Machine-learning estimates, not calculations

With ML-r²SCAN+rVV10, we obtain for the Zr3Al3C5(0001)/LaZn(111) interface a W_sep of 2.36 J/m^2.

With ML-r²SCAN+rVV10, we obtain for the HfS3(001)/BaSnO3(110) interface a W_sep of 0.34 J/m^2.

Calculations on the RuO2(110)/Fe3Al(100) interface with ML-r²SCAN+rVV10 yield a W_sep of 4.24 J/m^2.

With ML-r²SCAN+rVV10, we obtain for the AlB2-type YSi2(11-20)/SiO2(001) (I-42d) interface (remark: this method failed a lab check: work of separation) a W_sep of 1.59 J/m^2.

With ML-r²SCAN+rVV10, we obtain for the Cu3Au(110)/Sr2SnS4(100) interface (remark: this method failed a lab check: work of separation) a W_sep of 1.08 J/m^2.

Calculations on the Na(110)/Ba5Ta4O15(0001) interface with ML-r²SCAN+rVV10 (remark: this method failed a lab check: work of separation) yield a W_sep of 0.77 J/m^2.

With ML-r²SCAN+rVV10, we obtain for the Nb5Te4(110)/Au(100) interface a W_sep of 1.34 J/m^2.

With ML-r²SCAN+rVV10, we obtain for the Nb21S8(100)/Y5Ge3(10-10) interface a W_sep of 2.63 J/m^2.

With ML-r²SCAN+rVV10, we obtain for the BaSnO3(100)/SrHfO3(010) interface a W_sep of 3.12 J/m^2.

Calculations on the ZrTe(10-10)/KNbO3(010) interface with ML-r²SCAN+rVV10 (remark: this method failed a lab check: work of separation) yield a W_sep of 0.6 J/m^2.

Calculations on the Ni2Si(001)/CaHBr(001) interface with ML-r²SCAN+rVV10 (remark: this method failed a lab check: work of separation) yield a W_sep of 0.41 J/m^2.

Calculations on the YP(100)/SiC(110) (F-43m) interface with ML-r²SCAN+rVV10 (remark: this method failed a lab check: work of separation) yield a W_sep of 1.24 J/m^2.

Calculations on the TiAlN2(001) [rock salt (100)]/InTe(100) interface with ML-r²SCAN+rVV10 yield a W_sep of 1.28 J/m^2.

Calculations on the Os(10-11)/Dy(10-10) interface with ML-r²SCAN+rVV10 yield a W_sep of 4.21 J/m^2.

With ML-r²SCAN+rVV10, we obtain for P-6m2 TaN(10-11) on F-43m GaSb(111)A (remark: this method failed a lab check: work of separation) a W_sep of 2.57 J/m^2.

Calculations on the Ti2N(110)/Sr2PdO3(001) interface with ML-r²SCAN+rVV10 (remark: this method failed a lab check: work of separation) yield a W_sep of 2.67 J/m^2.

With ML-r²SCAN+rVV10, we obtain for the NiB(110)/LaOS(111) interface (remark: this method failed a lab check: work of separation) a W_sep of 1.58 J/m^2.

With ML-r²SCAN+rVV10, we obtain for TiAl(101) on ZrSi(111) (FeB structure) (remark: this method has passed no lab check, and failed one on pairs that react) a W_sep of 2.78 J/m^2.

Calculations on the RbTmO2(0001)/SrF2(110) interface with ML-r²SCAN+rVV10 yield a W_sep of 0.26 J/m^2.

With ML-r²SCAN+rVV10, we obtain for Fd-3m YRh2(100) on I41md NbP(001) a W_sep of 4.01 J/m^2.

Calculations on P4/mmm BaNb7O9(001) on Cmcm FeAl6(100) with ML-r²SCAN+rVV10 yield a W_sep of 1.73 J/m^2.

With ML-r²SCAN+rVV10, we obtain for an In(101)/Pd-ended PdCoO2(0001) stack (remark: this method has passed no lab check, and failed one on pairs that react) a W_sep of 3.59 J/m^2.

Calculations on the Fe(110)/V3B4(110) interface with ML-r²SCAN+rVV10 yield a W_sep of 4.65 J/m^2.

With ML-r²SCAN+rVV10, we obtain for the SrTl(100)/β-W(100) interface a W_sep of 2.7 J/m^2.

Calculations on the LaMg3(111)/Nb2Se(100) interface with ML-r²SCAN+rVV10 yield a W_sep of 1.72 J/m^2.

With ML-r²SCAN+rVV10, we obtain for the RuAl(111)/MoP(10-11) interface a W_sep of 4.25 J/m^2.

Calculations on a Pb(111)/Mo-ended Mo2B(001) stack with ML-r²SCAN+rVV10 (remark: this method has passed no lab check, and failed one on pairs that react) yield a W_sep of 2.53 J/m^2.

Calculations on the TmAu(110)/LaCuOSe(100) interface with ML-r²SCAN+rVV10 (remark: this method failed a lab check: work of separation) yield a W_sep of 1.66 J/m^2.

Calculations on the AuSn(0001)/CaZnF4(112) interface with ML-r²SCAN+rVV10 (remark: this method failed a lab check: work of separation) yield a W_sep of 0.48 J/m^2.

Calculations on Cmcm YSi(010) on I4/mmm In(101) with ML-r²SCAN+rVV10 yield a W_sep of 1.61 J/m^2.

Calculations on P-6m2 MoP(10-11) on Fd-3m LaRu2(111) with ML-r²SCAN+rVV10 yield a W_sep of 2.79 J/m^2.

With ML-r²SCAN+rVV10, we obtain for Cmcm TiSi2(001) on Ibam Na3AgO2(011) (remark: this method failed a lab check: work of separation) a W_sep of 1.38 J/m^2.